Formula; Symmetry; Case; Theory; Remark; Result
ScBC; P-6m2; neutral Sc vacancy, Sc-rich chemical potentials; ML-r²SCAN; -; formation enthalpy 4.81 eV
Cu3TcO4; P-43m; -; ML-r2SCAN+U; -; formation energy per atom -0.86 eV per atom
TmMgAgAs2; P3m1; -; ML-r2SCAN+rVV10; without LO-TO splitting; highest-frequency Γ mode without LO–TO splitting 262 cm-1
CaTiSiO5; C2/c; interstitial Tb; ML-r2SCAN with HSE06 band edges; "further charges may be stable; 4f levels left out"; (0/+1) defect level above the top of the valence band 4.21 eV
HfIn₅As; P-4m2; -; ML-r²SCAN; -; formation energy per atom -0.12 eV per atom
glassy GeO₂–Sc₂O₃ (92.5 mol% GeO₂, 7.5 mol% Sc₂O₃); -; -; ML-r2SCAN+rVV10; a learned potential made the glass; E 54 GPa
Sr₃AlP₃; Cmce; Si-for-Al substitution; ML-r2SCAN+rVV10 with HSE06 band edges; further charges may be stable; (0/+1) defect level above the top of the valence band 1.75 eV
Zr(0001) on MoB2(10−14) (rhombohedral MoB2 structure); -; -; ML-r2SCAN+rVV10; this method failed a lab check; work of interfacial separation per unit area 4.60 J/m2
WP₂(010)/MoO₃(100) interface; -; -; ML-r2SCAN+rVV10 with HSE06 band edges; this method failed a lab check; Schottky barrier Φn 0.26 eV
Al alloyed with N (T = 900 K); -; -; ML-r²SCAN; -; GB segregation free energy -0.31 eV
SrMoO4; I41/a; interstitial H; ML-DD-RSH-CAM; further charges may be stable; (0/+1) defect level above the top of the valence band 4.80 eV
AgCu₂AsO₄; P-42c; -; ML-r2SCAN+rVV10; -; compression modulus 94 GPa
glassy GeO₂–TeO₂–SiO₂ (62 mol% GeO₂, 20 mol% TeO₂, 18 mol% SiO₂); -; -; ML-r2SCAN with HSE06's shift; "a learned potential made the glass; this method failed a lab check"; predicted Tauc bandgap Eg 4.52 eV
La₃AgIn₂S₈; I-42d; -; ML-r2SCAN and r2SCAN+rVV10; -; static εr 18.4
Cu₂InAlS₄; I-42m; Mg-for-Cu substitution; ML-r2SCAN with HSE06 band edges; further charges may be stable; (0/+1) defect level above the top of the valence band 1.70 eV
amorphous Ti53Si27Al20 oxide; -; -; an ML model of a learned potential; -; mass density (ρ) 3.31 g cm⁻³